Machine-learning estimates, not calculations

We ran ML-predicted r2SCAN on diffusion of interstitial Co in tetragonal ZrO2 (net charge 0) and found that its migration barrier is 1.56 eV.

We ran surrogate HSE06 on a C–Lu defect pair (C_{Hf}–Lu_{Hf}) in baddeleyite-type HfO2 and found that its E_bind for (C_{Hf}-Lu_{Hf})[2+] formed from C_{Hf}[2+] + Lu_{Hf}[0] (positive if bound) is 1.12 eV.

When Ta on B's site next to Y on B's site in h-BN (P63/mmc) is calculated with ML-HSE06 (remark: shallow levels aren't counted), the (+/0) thermodynamic transition level above the valence band edge is 3.24 eV.

When a P–O defect pair (P_{In}–O_{i}) in InGaZnO4 (No. 10) (ordered alloy phase) is calculated with ML-predicted HSE06 (remark: shallow levels aren't counted), the (2+/0) thermodynamic transition level below the conduction band edge is 1.17 eV.

We ran ML-estimated HSE06 on a Cl–H defect pair (Cl_{O}–H_{i}) in ceria (CeO2) (No. 225) (remark: shallow levels aren't counted) and found that its (2+/+) thermodynamic transition level below the conduction band edge is 0.16 eV.

We ran ML-HSE06 on a F–Fe defect pair (F_{O}–Fe_{Y}) in C-type Y2O3 and found that its E_bind for neutral defects (positive if bound) is 2.67 eV.

When C on Al's site next to Ta on Al's site in alpha-Al2O3 (R-3c) is calculated with estimated HSE06 (remark: shallow levels aren't counted), the (0/-) thermodynamic transition level above the valence band edge is 5.18 eV.

We ran ML-predicted r2SCAN on diffusion of interstitial Re in tetragonal SnO (doubly positive) and found that its migration barrier is 1.21 eV.

When Al-vacancy-assisted migration of Al-site W in zinc blende AlAs (doubly negative) is calculated with ML-HSE06, the migration barrier is 2.47 eV.

When diffusion of interstitial Cr in orthorhombic Si2N2O (net charge 0) is calculated with ML-predicted r2SCAN, the migration barrier is 0.45 eV.

When a Li–Mn defect pair (Li_{i}–Mn_{i}) in 4H-SiC (No. 186) is calculated with surrogate HSE06 (remark: shallow levels aren't counted), the (2+/+) thermodynamic transition level above the valence band edge is 1.6 eV.

When a Cl–Fe defect pair (Cl_{As}–Fe_{i}) in cubic BAs is calculated with surrogate HSE06, the E_bind for (Cl_{As}-Fe_{i})[2+] formed from Cl_{As}[+] + Fe_{i}[+] (positive if bound) is 0.24 eV.

When Li on Cu's site next to Si on Cu's site in Cu2O (Pn-3m) is calculated with surrogate HSE06, the E_bind for (Li_{Cu}-Si_{Cu})[-] formed from Li_{Cu}[0] + Si_{Cu}[-] (positive if bound) is 0.1 eV.

We ran surrogate HSE06 on Sb on C's site next to Sn on C's site in C (Fd-3m) (remark: shallow levels aren't counted) and found that its (+/-) thermodynamic transition level above the valence band edge is 5.13 eV.

We ran ML-HSE06 on a Si–N defect pair (Si_{Mo}–N_{i}) in molybdenite (MoS2) (No. 194) (remark: shallow levels aren't counted) and found that its (0/-) thermodynamic transition level above the valence band edge is 0.39 eV.

We ran ML-predicted HSE06 on a B–S defect pair (B_{In}–S_{P}) in zinc blende InP and found that its E_bind for EF = Ev + Eg/2 (positive if bound) is -0.06 eV.

We ran ML-predicted HSE06 on a Hf–Mn defect pair (Hf_{Si}–Mn_{Si}) in zircon-type ZrSiO4 and found that its E_bind for (Hf_{Si}-Mn_{Si})[2+] formed from Hf_{Si}[0] + Mn_{Si}[2+] (positive if bound) is 0.2 eV.

When a N–F defect pair (N_{Ga}–F_{i}) in wurtzite GaN (No. 186) is calculated with ML-HSE06, the E_bind for (N_{Ga}-F_{i})[-] formed from N_{Ga}[0] + F_{i}[-] (positive if bound) is 1.13 eV.

When a Br–Li defect pair (Br_{Si}–Li_{i}) in zinc blende SiGe (ordered alloy phase) is calculated with ML-predicted HSE06, the E_bind for (Br_{Si}-Li_{i})[-] formed from Br_{Si}[-] + Li_{i}[+] + e⁻ (positive if bound) is 0.9 eV.

We ran estimated HSE06 on P on O's site next to interstitial Li in β-Ga2O3 (C2/m) (remark: shallow levels aren't counted) and found that its (2+/0) thermodynamic transition level above the valence band edge is 2.28 eV.

When a C–Ni defect pair (C_{O}–Ni_{i}) in MgO (No. 225) is calculated with ML-estimated HSE06, the E_bind for neutral defects (positive if bound) is 2.63 eV.

When a Sn–Cl defect pair (Sn_{Al}–Cl_{i}) in w-AlN is calculated with ML-predicted HSE06, the E_bind for neutral defects (positive if bound) is 2.35 eV.

We ran ML-estimated HSE06 on a Ga–Li defect pair (Ga_{Cd}–Li_{i}) in zinc blende CdTe and found that its E_bind for neutral defects (positive if bound) is -0.32 eV.

We ran estimated HSE06 on an As–O defect pair (As_{Ge}–O_{Ge}) in diamond-cubic Ge and found that its E_bind for (As_{Ge}-O_{Ge})[+] formed from As_{Ge}[+] + O_{Ge}[0] (positive if bound) is 1.05 eV.